crystal & space group & case & method & remark & result \\
\hline
SmBe$_{2}$PTe$_{2}$ & No. 36 & (010) slab & ML-r²SCAN+rVV10 & 4f levels left out & IP 5.28 eV \\
Sn$_{2}$AgCuSr & No. 119 & (114) slab & ML-r2SCAN meta-GGA & - & γ$_{surf}$ 0.73 J m⁻² \\
Au$_{3}$I$_{4}$Br$_{9}$Cl$_{8}$ & No. 44 & - & ML-r²SCAN+U+rVV10 & - & hole effective mass 3.08 m0 \\
In$_{0.125}$Al$_{0.0625}$Ga$_{0.8125}$As$_{0.75}$Sb$_{0.25}$/In$_{0.375}$Ga$_{0.625}$As$_{0.9375}$P$_{0.0625}$ heterostructure, pseudomorphic on InP(001) & - & - & ML-HSE06 with spin–orbit coupling & this method failed a lab check & band offset CBM(second layer) − CBM(first layer) -0.23 eV \\
C$_{30}$H$_{28}$N$_{4}$ & No. 2 & - & ML-r²SCAN+rVV10 & - & compression modulus 11.7 GPa \\
amorphous Si$_{52}$C$_{45}$H$_{3}$ (2.712 g/cm3) & - & - & ML-r2SCAN meta-GGA & a learned potential made the glass & ε(0) 13.2 \\
Sr impurity in Ni at T = 400 K & - & - & ML-r2SCAN meta-GGA & - & grain boundary segregation free energy -2.20 eV \\
monolayer GaSe on Ni(100) & - & - & ML-r²SCAN+rVV10 & - & energy per unit area to separate the interface into unrelaxed slabs 1.13 J m⁻² \\
FeBa$_{3}$Sb$_{2}$O$_{9}$ & No. 8 & - & ML-HSE06 hybrid DFT & - & ion-clamped dielectric constant 4.13 \\
amorphous 47.1La$_{2}$O$_{3}$·41.2BaO·11.8SiO$_{2}$ & - & - & ML-r²SCAN+rVV10 & a learned potential made the glass & mass density 5.76 g cm⁻³ \\
amorphous Ga$_{52}$Si$_{29}$Te$_{19}$ & - & - & ML-r²SCAN+rVV10 & a learned potential made the glass & Young's modulus E 68 GPa \\
BGa$_{2}$PO$_{8}$ & No. 65 & - & ML-r2SCAN meta-GGA & - & formation energy -1.96 eV/atom \\